Machine-learning estimates, not calculations

Task: estimate the ML-estimated hybrid DFT (HSE06) result for a Li–Fe defect pair (Li_i–Fe_i) in diamond (C).
Answer: pairing energy (energy cost of separating the pair) for Fermi energy at the valence band edge -0.89 eV

Q: What does ML-estimated hybrid DFT (HSE06) give for a Be–N defect pair (Be_i–N_C) in 3C-SiC in F-43m (remark: shallow levels aren't counted)?
A: The charge-state transition level (+/3+) referenced to the VBM is 1.34 eV.

Q: What does estimated hybrid DFT (HSE06) give for Cu on Hf's site next to Si on O's site in monoclinic HfO2 in P21/c?
A: The pairing energy (energy cost of separating the pair) for neutral defects is 7.01 eV.

Task: estimate the ML-hybrid DFT (HSE06) result for a Sb–P defect pair (Sb_Ga–P_N) in wurtzite GaN.
Answer: pairing energy (energy cost of separating the pair) for neutral defects 0.03 eV